Read every value below as a machine-learned estimate of what the stated method would give, not as a calculation or measurement. Some random noise has been added.

We report the ML-DFT-HSE06 total binding energy (fully separated minus clustered, neutral charge states throughout) for the TeS2V complex in diamond-cubic Ge (Fd-3m) as 6.8 eV.
ML-DFT-HSE06 puts the Eb (energy cost of separating the pair) for neutral defects for a Cl substitutional neighboring a Mn substitutional in germanium at 1.5 eV.
Here the E_b for neutral defects (> 0 is attractive) for the Au_Ge-F_i associate in zincblende Si0.5Ge0.5 (an ordered alloy) is given by ML-DFT-HSE06 as 0.8 eV.
For an interstitial platinum atom trapped by the vacancy-centred P4V cluster in diamond-cubic Ge (Fd-3m), the ML-DFT-HSE06 capture energy (drop in energy on adding one neutral interstitial to the neutral cluster) is 3.89 eV.
Method: ML-DFT-HSE06; property: total association energy (energy released when the vacancy and all dopants come together, all species neutral); structure: the vacancy-dopant cluster SnSbV in diamond-cubic Ge (Fd-3m); value: 2.2 eV.
With ML-DFT-HSE06, the complex binding energy for neutral defects (positive = bound) for a Se–Mn defect pair (Se_Si–Mnᵢ) in zinc-blende Si₀.₅Ge₀.₅ (F4̄3m, No. 216, atomically ordered alloy) is 0.6 eV.
For the E_b for neutral defects (energy released on pairing) for Cr on Si's site next to interstitial Cu in zinc-blende SiGe (F-43m, an ordered alloy), the ML-DFT-HSE06 value is 2.06 eV.
Our ML-DFT-HSE06 estimate of the pair binding energy (neutral defects, > 0 is attractive) for the (Y$_{Ge}$–Ti$_{i}$) defect complex in diamond-cubic germanium is 1.9 eV.
The ML-DFT-HSE06 prediction for the E_b (positive = bound) for neutral pair from neutral constituents of interstitial Ag next to interstitial Zn in zinc-blende SiGe (F-43m, an ordered alloy) is 1.0 eV.
In ML-DFT-HSE06, the interstitial trapping energy associated with the Ti_i defect added to a vacant site bordered by three Se in substitutional positions in elemental silicon-I (remark: all defects neutral) is 1.6 eV.
Within ML-DFT-HSE06, the E_bind (energy cost of separating the pair) for neutral pair from neutral constituents for the zirconium–molybdenum complex (Zr_Ge–Mo_Ge) in germanium comes to 1.5 eV.
If ML-DFT-HSE06 is used for one sulfur atom in an interstitial position added to the BeV cluster in diamond-cubic Ge (Fd-3m) (remark: all defects neutral), the resulting interstitial-to-cluster binding energy is 4.5 eV.
The entry for Nb at an interstitial site neighboring a single vacancy (Nb_i–Va_Ge) in diamond-cubic Ge (Fd-3m) records the ML-DFT-HSE06 binding energy for neutral pair from neutral constituents (energy released on pairing) as 3.2 eV.
Applied to the complex formed when one tantalum atom in an interstitial position joins a dopant-vacancy complex of composition In4V in diamond-cubic Ge (Fd-3m, cubic), ML-DFT-HSE06 gives the interstitial trapping energy (energy before capture minus energy after, neutral charge states throughout) as 1.7 eV.
Result for the vacancy-centred Al2S2V cluster in Ge, ML-DFT-HSE06 level, full dissociation energy (cost of separating the cluster into a vacancy and individual dopants, all neutral): about 4.9 eV.
